A fitted model's guesses for known or invented materials.

With ML-r2SCAN+rVV10, we obtain for Al(111) on LaB6(111) (calcium hexaboride structure) (remark: this method failed a lab check) an ideal work of separation (W_sep) of 1.41 J/m².

Calculations on CeSnIrF8 (P1) with ML-r2SCAN+rVV10 (remark: without LO-TO splitting) yield a highest optical phonon frequency at Γ of 562 cm-1.

Calculations on cubic Ni₃Zn₃Te₂O₁₂ (I2₁3) with ML-HSE06 yield a predicted band gap E_g of 3.16 eV.

Calculations on rhombohedral Ca₃PbCl₈ (R3̄m) with ML-r2SCAN+rVV10 yield an average electron effective mass of 1.00 m_0.

With ML-r2SCAN, we obtain for rhombohedral ZrNiAl₂ (R3̄m) a resistivity ρ at 300 K of 29.8 uOhm cm.

Calculations on tetragonal LaFeCu₂S₃ (P4̄) (calculated at 300 K) with ML-r2SCAN+rVV10 yield an isotopically pure lattice thermal conductivity of 1.32 W m-1 K-1.

Calculations on the TaS₂–1L-ZrS₃ interface with ML-r2SCAN+rVV10 yield an unrelaxed work of separation W_sep of 0.28 J/m².

Calculations on a NbGa₃ contact to Si(111), with Ti segregated at the interface with ML-r2SCAN with HSE06 band edges (remark: this method failed a lab check) yield an electron Schottky barrier of 0.46 eV.

Calculations on rhombohedral Na₃SmCl₆ (R3̄) with ML-r2SCAN and r2SCAN+rVV10 yield an ε(0) of 5.95.

Calculations on a monoclinic YBiCoS₅(101̄) slab (P2₁) with ML-RPBE yield a RPBE-calculated adsorption energy E_ads for OOH of 3.75 eV.

With ML-r2SCAN, we obtain for monoclinic BiAl(BS₃)₂ (C2) a directionally averaged lattice thermal conductivity κ_l at 300 K for a monoisotopic composition (Peierls–Boltzmann equation, r2SCAN) of 1.85 W m-1 K-1.

With ML-r2SCAN, we obtain for orthorhombic Y₃BiO₇ (Cmcm) (remark: without LO-TO splitting) a highest optical phonon frequency at Γ of 710 cm-1.